Learned estimates of DFT results for known or invented materials:

With ML-DFT-PBEsol, we obtain for IrPd (P4/mmm) a resistivity ρ at 300 K of 10.3 μΩ cm. Calculations on Ca and Ge on each other's sites in calcium gallium germanide (Ca2Ga3Ge) (Pmm2) (charge: 0) with ML-DFT (r2SCAN) yield a site-exchange energy for two neighboring atoms of 3.14 eV. With ML-r²SCAN+rVV10 with HSE06 band edges, we obtain for ML ZrS3 supported on Cu(111) (remark: this method failed a lab check) an n-type SBH of 0.15 eV. With ML-DFT (r2SCAN), we obtain for Ti3Cu4/c-BN(001) an interface energy of 2.55 J/m².